Compound, Symmetry, Method, Remark, Result
Au(111) in contact with B-terminated AlB2(10−14) (aluminium diboride structure), -, ML-r2SCAN+rVV10, this method failed a lab check, interface separation energy 2.41 J m⁻²
"KNbO3/BaxPb1−xSnO3 (x = 0.5) interface, pseudomorphic on SrTiO3(001)", -, an ML model of a dielectric-dependent hybrid + spin-orbit coupling, this method failed a lab check, conduction band step from KNbO3 to Ba0.5Pb0.5SnO3 0.49 eV
monolayer PtSe2 on TiN(100), -, ML-r2SCAN+rVV10, -, rigid work of separation 1.02 J m⁻²
Na4Tl2Si2Hg3GeS12, No. 119, ML-r2SCAN+rVV10, -, electron effective mass 0.49 mₑ
amorphous (SiO2)0.859(B2O3)0.087(CaO)0.054, -, ML-r2SCAN+rVV10, a learned potential made the glass, mass density (ρ) 2.20 g/cc
amorphous Ge48Te17Se35, -, ML-r2SCAN+rVV10, a learned potential made the glass, modulus of elasticity 28.3 GPa
ZrSiS(001) [P4/nmm]/HfGeO4(001) [I41/a] junction, -, ML-r2SCAN+rVV10, this method failed a lab check, work of separation per unit area 0.47 J m⁻²
1L-Bi2Te3 contacted by Sn(101), -, ML-r2SCAN+rVV10, -, rigid work of separation 0.41 J m⁻²
Ge19S22, No. 38, "ML-r2SCAN+rVV10, quasi-harmonic to first order", -, average linear CTE at 300 K (r2SCAN) 11.9 10⁻⁶/K
Ta2MnCo20B6, No. 225, ML-r2SCAN meta-GGA, -, predicted electronic band gap 0.00 eV
Cr2Sn2O11, No. 155, ML-r2SCAN+U+rVV10, -, K0 31.6 GPa
Y2Rh9B6, P6/mmm, ML-r2SCAN meta-GGA, -, shear modulus 116 GPa